Learned estimates of DFT results for known or invented materials:

Compound & Symmetry & System & Method & Remark & Electron affinity χ [eV] \\
\hline
gallium tungsten selenide (GaW₄Se₈) & F4̄3m, cubic & (210) facet, from the bulk band edges & ML-r²SCAN & - & 4.39 \\
erbium molybdenum oxide (Er₂MoO₆) & I4̄2m, tetragonal & (001) facet, from the bulk band edges & ML-HSE & 4f levels left out & 3.76 \\
sodium lanthanum yttrium selenide (Na₂LaYSe₄) & P4bm, tetragonal & (001) facet, from the bulk band edges & ML-r²SCAN & - & 1.85 \\
palladium tin fluoride (PdSnF₆) & R3̄, rhombohedral & (011̄2) facet, from the bulk band edges & ML-HSE & - & 5.95 \\
calcium gallium oxide (Ca₂Ga₂O₅) & P2₁/c, monoclinic & (103̄) facet, from the bulk band edges & ML-HSE & - & 2.12 \\
Ag₂S₂O₇ (001) & P1̄, triclinic & from the bulk band edges & ML-r²SCAN & - & 4.35 \\
Si2H4LiO5P & P21/c & (021) surface, from the bulk band edges & ML-HSE & - & 0.49 \\
Li₃PO₄ (111̄) & C2/c, monoclinic & from the bulk band edges & ML-r²SCAN & - & -0.33 \\
BaCu(PS₄)F (110) & P2₁2₁2₁, orthorhombic & from the bulk band edges & ML-r²SCAN & - & 4.85 \\
In₂Zn(SO₄)₂(CrO₃)₂ (010) & P1̄, triclinic & from the bulk band edges & ML-HSE & - & 4.07 \\
Mg3Zn2Se5 & I-4m2 & (001) surface, from the bulk band edges & ML-HSE & - & 3.57 \\
SnTi2O6 & C2/c & (110) surface, from the bulk band edges & ML-r²SCAN & - & 4.65 \\